Estimated by a model fitted to DFT

formula & method & work per unit area to separate the interface into two free surfaces [J/m2] \\
\hline
Pm-3m Pd3Sn(111) on Cmcm CrB(010) & ML-estimated r2SCAN+rVV10 & 3.48 \\